Machine-learning estimates, not calculations

We ran estimated r2SCAN+rVV10 on Sr (111) on top of MgF₂ (101) (rutile structure) (remark: this method failed a lab check: a work of adhesion's change between two substrates) and found that its work of separation is 0.52 J/m².
When CuPd (110) on top of TaN-terminated Ta₂N (1̄21̄1) (ε-Fe2N structure) is calculated with estimated r2SCAN+rVV10 (remark: this method has passed no lab check, and failed one on pairs that react), the work of separation is 3.91 J/m².
When Pt₂B (0001) [P6₃/mmc]/CuAl₂ (101) [I4/mcm] is calculated with estimated r2SCAN+rVV10, the work of separation is 3.85 J/m².
When B₆P (101̄1) [R3̄m]/CdSnAs₂ (110) [I4̄2d] is calculated with estimated r2SCAN+rVV10, the work of separation is 2.47 J/m².